# ML estimates for known or invented materials (not first-principles results)

When Sn(100) deposited on WO₃(001) is calculated with ML-r²SCAN+rVV10 with HSE06 band edges, the electron barrier is 0.2 eV.

We ran ML-r2SCAN meta-GGA on amorphous SiO2/HfO2 with an oxide layer of 50% Ca and 50% Ta (remark: a learned potential made the glass; this method failed a lab check; the HfO2 is largely crystalline) and found that its threshold shift is -0.47 V.

We ran ML-r²SCAN+rVV10 on cubic Mg₄Ta₆O₁₉ (I23) and found that its electron effective mass is 0.8 electron masses.

We ran ML-r2SCAN meta-GGA on the (011̄2) rhombohedral Cs₃Sr₄Li₃Ga₆H₃₁ surface (R3̄) and found that its surface energy is 0.2 J/m².